Ca2Sc2H4Se3S4 (P1) by ML-r2SCAN (remark: without LO-TO splitting) -> highest optical phonon frequency at Γ 2395 1/cm
orthorhombic lead titanate (No. 38) by ML-HSE06 -> electronic part of the relative permittivity (εel) 5.7
tetragonal Zr3ZnAl3 (No. 111) by ML-r2SCAN -> elastic shear modulus 71 GPa
cubic La21Mn8C12Bi7 (No. 225), V_Mn⁰, Mn-rich limit by ML-r2SCAN -> formation enthalpy 2.0 eV
monoclinic sodium orthotantalate(010) (No. 15), from the bulk band edges by ML-HSE06 -> ionization potential 5.8 eV
SrAg8Ga4 (I4/mmm), (100) surface by an ML model of the study of adsorption in HSE06+D4 (starting from r²SCAN's structures) -> HSE06+D4 adsorption energy of sulfur -1.7 eV
Zn12Ti23GeO60 (Cm) by ML-r2SCAN -> static k value 30
amorphous Si63Ta37 oxide by ML-HSE06 (remark: a learned potential made the glass) -> predicted band gap Eg including band-tail states 5.2 eV
monoclinic Hg3SeS2 (No. 9) by ML-r²SCAN+rVV10 -> formation energy from the elements -0.2 eV/atom
orthorhombic Na2Mn2Si2O7 (No. 40) by ML-r2SCAN -> isotopically pure average lattice thermal conductivity at 300 K (r2SCAN, BTE) 2.1 W/(m·K)
Cs5Nb2S4Cl9 (Immm), Br on Cl's site, in the growth that favours it most by ML-r²SCAN+rVV10 with HSE06 band edges (remark: further charges may be stable) -> formation energy ΔEf with the Fermi level at the center of the bandgap 0.2 eV
AlF3 (01−12)–NiAl (110) interface by ML-r²SCAN+rVV10 with HSE06 band edges -> electron Schottky barrier 2.1 eV
Fm-3m CaF2(111) on Fm-3m RbH(110) by ML-r²SCAN+rVV10 with HSE06 band edges -> valence band offset ΔEv (positive if lower in RbH) -4.8 eV
glassy In5Sb59Sn36 by ML-r²SCAN+rVV10 (remark: a learned potential made the glass) -> mass per unit volume 6.3 g/cc
β-Al1.25Ga0.75O3/β-Al0.5In0.25Ga1.25O3 on β-Al1.5In0.5O3(001) by an ML model of a dielectric-dependent hybrid + spin-orbit coupling (remark: this method failed a lab check) -> conduction band offset ΔEc (positive if lower in β-Al1.25Ga0.75O3) -0.9 eV
monoclinic Li6O2(O2) (No. 14), at 300 kelvin by ML-r2SCAN -> isotopically pure lattice thermal conductivity 5 W/(m·K)
triclinic CsAlSi3O8 (No. 2) by ML-r2SCAN -> K0 48 GPa
glassy ZrBHfOxNy (Zr:B:Hf = 66:18:16, O:N = 73:27) by ML-r2SCAN (remark: a learned potential made the glass) -> static k value 23
Zn3Al2S6 (R3) by ML-r2SCAN -> electronic part of the relative permittivity at the r²SCAN level 4.9
triclinic C7H16N6O3 (No. 2), V_H by ML-HSE06 (remark: further charges may be stable) -> E(-1/0) - E_VBM 2.2 eV
cubic Y2Pd2O7 (No. 227) by ML-r2SCAN (remark: without LO-TO splitting) -> highest optical phonon frequency at Γ 656 1/cm
MgSnN2 (Pmc21) by ML-r2SCAN (remark: without LO-TO splitting) -> highest optical phonon frequency at Γ 674 1/cm
two-layer NiS2 by ML-r²SCAN+rVV10 (remark: this method failed a lab check) -> W_sep 0.45 J/m^2
GdYH2O2 (I-42d), F on O's site by ML-HSE06 (remark: further charges may be stable) -> E(-1/0) - E_VBM 4.8 eV
orthorhombic Cu2ZnBTe4 (No. 28) by ML-r2SCAN -> formation energy from the elements -0.1 eV/atom
C2/m CuAl (001) on Cmc2_1 Ca3Ti2O7 (100) by ML-r²SCAN+rVV10 (remark: this method failed a lab check) -> ideal work of separation 1.5 J/m^2
crystalline VAlC2/amorphous ZrO2 stack, interfacial oxygen 4.5 nm⁻² by ML-r2SCAN (remark: a learned potential made the glass; this method failed a lab check) -> EWF 3.8 eV
glassy SiBOxNy (Si:B = 91:9, O:N = 58:42) by ML-r²SCAN with HSE06's shift (remark: a learned potential made the glass; this method failed a lab check) -> predicted Tauc bandgap Eg 5.2 eV
LiZn2InS4 (I-42m), (001) surface, from the bulk band edges by ML-r²SCAN+rVV10 -> ionization potential 6.0 eV
tetragonal OsAu8(301) (No. 139) by ML-r2SCAN -> WF 5.2 eV
rhombohedral La3Mn6Ga2Ge6(01-18) (No. 160) by ML-r2SCAN -> γ_surf 1.0 J/m^2
orthorhombic Er2RhTe3(021) (No. 20) by ML-r²SCAN+rVV10 -> WF 4.3 eV